Learned estimates of DFT results for known or invented materials

We ran ML-r2SCAN+rVV10 with HSE06 band edges on single-layer MoSi₂N₄/Fe(110) (remark: this method failed a lab check) and found that its electron barrier is 0.3 eV.
When a film of orthorhombic SrCaSn(100) on orthorhombic InS(010), fit 2 is calculated with ML-r2SCAN+rVV10 with HSE06 band edges, the valence offset (film less substrate) is 1.4 eV.
We ran ML-DFT (r2SCAN) on a Tc₃Pt gate electrode on a-HfSiO₄ (remark: a learned potential made the glass; this method failed a lab check) and found that its effective work function is 4.6 eV.
We ran ML-DFT (r2SCAN) on Ga₂Rb₂P₂S₉ (P2₁/c, #14) and found that its electronic permittivity is 3.9.
When Pd₄Ag₃Mg₂ (C2/m, #12) is calculated with ML-DFT (r2SCAN), the plasma frequency is 5.9 eV.
When a neutral indium vacancy (VIn) in InBa₃AsO₁₂ (Pma2, #28) (at the In-rich extreme) is calculated with ML-r2SCAN+U, the formation energy is 6.9 eV.
When W₃Ir₇Fe₇Cr₁₄Ta₄ (C2/c, #15) is calculated with ML-DFT (r2SCAN), the formation energy is -0.1 eV per atom.
When Mg₂SeO₃F₂ (Pnma, #62) is calculated with ML-r2SCAN+U (remark: without LO-TO splitting), the highest zone-center phonon frequency is 840 cm⁻¹.
When Sb as a dilute alloying solute in Ru (P6₃/mmc, #194) is calculated with ML-DFT (r2SCAN), the heat of solution from its element is 1.0 eV.
When a ReNbTi₂(113) slab (Fmm2, #42) is calculated with ML-DFT-PBEsol, the work function is 4.2 eV.
When a Be₂CaN₂(10-11) slab (P-3m1, #164) (from the bulk band edges) is calculated with ML-hybrid DFT (HSE06), the ionization potential is 3.5 eV.
When ThCeBa₂P₄ (P2/m, #10) is calculated with ML-hybrid DFT (HSE06), the electronic permittivity is 12.
We ran ML-DFT (r2SCAN) on Y₃NCl₆ (P-1, #2) and found that its hole mass is 6 m_e.
We ran ML-DFT (r2SCAN) on Ga₅InN₄ (P4₂, #77) and found that its plasma frequency is 3.8 eV.
We ran ML-r2SCAN+rVV10 on amorphous Bi81W19 oxide (remark: a learned potential made the glass) and found that its density is 8.1 g/cm³.
When Al₂CdO₄ (Fd-3m, #227) is calculated with ML-hybrid DFT (HSE06), the estimated band gap is 4.5 eV.